Calculated results with some random noise added

When the C_O-La_Hf complex in monoclinic HfO2 (P21/c) is calculated with approximate HSE06, the binding energy (positive if they attract) (Fermi level at mid-gap) is 1.71 eV.